Approximate values: calculated results with some random noise added.

The approximate r²SCAN data give the upper-bound migration barrier for 3D percolation for N migration by the interstitial mechanism in YF3 (Pnma, orthorhombic, charge -3) (remark: r2SCAN's barrier changed by +0.31 eV from the smaller supercell to the larger, so it may not be converged in the cell's size) as 2.35 eV.
Based on approximate r²SCAN, the upper-bound migration barrier for 3D percolation for Br hopping between interstitial positions in α-quartz GeO2 (q = +1) is estimated at about 1.62 eV.
Here the upper-bound migration barrier for 3D percolation for Co hopping between interstitial positions in wurtzite BeO (q = +1, unpaired electrons: 2) is given by approximate r²SCAN as 1.9 eV.
Approximate r²SCAN | Cu hopping between interstitial positions in polar orthorhombic HfO2 (q = +2, unpaired electrons: 1) | Em in the (0 1 0) plane (upper bound) | about 2.02 eV
The approximate r²SCAN upper-bound migration barrier for 3D percolation for Cl hopping between interstitial positions in α-quartz GeO2 (q = -1) is 1.02 eV.
Note on Si migration by the interstitial mechanism in La2O3 (P-3m1, hexagonal, charge +4) (remark: The lowest form's or the saddle's largest moves, in the smaller cell and then in HSE06, add up to over 0.8 Å, so HSE06's value is less sure): upper-bound migration barrier for 3D percolation with approximate r²SCAN is 3.13 eV.
Turning to N hopping between interstitial positions in bulk 2H-WS2 (q = -1), the approximate r²SCAN upper-bound migration barrier for 3D percolation amounts to about 3.4 eV.
For C hopping between interstitial positions in ordered zinc-blende InGaAs2 (q = +2), the upper-bound migration barrier for 3D percolation expected from approximate r²SCAN is about 1.97 eV.
System: Na migration by the interstitial mechanism in SnO2 (P42/mnm, rutile, charge +1); functional: approximate r²SCAN; upper-bound migration barrier for 3D percolation: about 2.20 eV.
The approximate r²SCAN number for the upper-bound migration barrier for 3D percolation of diffusion of Hf-site Sr via Hf vacancies in polar orthorhombic HfO2 (q = -6) is 4.1 eV.
Within the approximate r²SCAN approximation, the upper-bound migration barrier for 3D percolation for S hopping between interstitial positions in θ-Al2O3 (q = 0) takes the value about 2.91 eV.
Within approximate r²SCAN, the upper-bound migration barrier for 3D percolation for Si migration by the vacancy mechanism in TaN (P-6m2, WC-type, on Ta's site, paired with a vacancy of Ta) comes to about 4.5 eV.
Q: What is the approximate r²SCAN upper-bound migration barrier for 3D percolation for Li hopping between interstitial positions in corundum Al2O3 (q = +1)? A: about 2.71 eV.
Density functional theory with approximate r²SCAN puts the Em in the (0 0 1) plane (upper bound) for diffusion of O-site N via O vacancies in β-Ga2O3 (q = -1) at 4.2 eV.
Applied to diffusion of N-site C via N vacancies in Al1 N1 (q = +2), approximate r²SCAN gives the upper-bound migration barrier for 3D percolation as 3.7 eV.
Within the approximate r²SCAN approximation, the upper-bound migration barrier for 3D percolation for Li migration by the interstitial mechanism in Al2O3 (R-3c, corundum, charge +1) takes the value about 3.09 eV.
Checked the approximate r²SCAN upper-bound migration barrier for 3D percolation for Zr hopping between interstitial positions in Al1 N1 (q = +4) (remark: In r2SCAN a form with the displaced host atom further from the guest, or the host further rearranged, lies up to 0.6 eV below the lowest compact form) and got about 2.14 eV.
Applied to C hopping between interstitial positions in ordered zinc-blende InGaAs2 (q = +2), approximate r²SCAN gives the upper-bound migration barrier for 3D percolation as 1.8 eV.
